At the ML-r2SCAN+U level, Sr3ScCrO6 (space group R-3c) (at 300 kelvin) shows a κ_lat without phonon-isotope scattering of 7.3 W/m·K.
According to ML-r2SCAN+U, Sm2In2Fe3Sn2O13 (space group Pnnm) (at 300 K) has a κ_lat without phonon-isotope scattering of 2.75 W/m·K.
According to ML-r2SCAN+rVV10, ordered Ba2Ge0.5Si0.5Se4 (space group Pmc2_1) has an isotopically pure average lattice thermal conductivity at 300 K (r2SCAN, BTE) of 0.70 W/m·K.
At the ML-r²SCAN level, BaGeO2(SO4) (space group Cmcm) (at 300 K) shows a κ_lat without phonon-isotope scattering of 2.62 W/m·K.
According to ML-r2SCAN+rVV10, ordered SrZnSi0.25Ge0.75S4 (space group Amm2) has an isotopically pure average lattice thermal conductivity at 300 K (r2SCAN, BTE) of 1.09 W/m·K.
According to ML-r²SCAN, Ca2Mg4Zn3Te5S4 (space group I-4m2) has an isotopically pure average lattice thermal conductivity at 300 K (r2SCAN, BTE) of 2.84 W/m·K.
At the ML-r²SCAN level, Ca2TiS4 (space group Pnma) (at 300 kelvin) shows a κ_lat without phonon-isotope scattering of 3.7 W/m·K.
According to ML-r2SCAN+rVV10, Sr2ZrSe4 (space group Pbam) (at 300 K) has a κ_lat without phonon-isotope scattering of 1.48 W/m·K.